Output of a DFT surrogate (not first-principles results).

With ML-r2SCAN meta-GGA, we obtain for a neutral vacant ruthenium site (Va(Ru)) in AuHoN8Os2Ru2Sn [P4mm] (ruthenium chemical potential at its upper limit) a formation energy E_f of 1.82 eV.